Surrogate-model predictions for possibly hypothetical materials (not simulated directly)

Within ML-r2SCAN meta-GGA, CaMgSr<sub>3</sub>V<sub>2</sub>N<sub>6</sub> in No. 160 is found to have a rigidity modulus of 42.4 GPa.
Bi<sub>2</sub>ZnO<sub>4</sub> in No. 12 was studied in ML-r²SCAN+rVV10, where its rigidity modulus equals 28.8 GPa.